Predictions of a model fitted to DFT for known or invented materials (not calculations).

* LaSmZr2O7 (No. 63): ML-r²SCAN effective mass of a hole (m*_h) 2.00 m_0
* MnIr (No. 123), (101) surface: an ML model of the study of adsorption in HSE06 (starting from r2SCAN's structures) OH adsorption energy (HSE06) -0.45 eV
* NaCaI3 (No. 70), temperature: 300: ML-r²SCAN r2SCAN-BTE orientationally averaged lattice thermal conductivity at 300 K in the isotopically pure limit 0.59 W/m·K
* film of amorphous Al0.6Be0.4O1.3 on 1L-WS2: ML-r2SCAN with hybrid band edges (remark: a learned potential made the glass; this method failed a lab check) CBO (Al0.6Be0.4O1.3 relative to WS2) 2.42 eV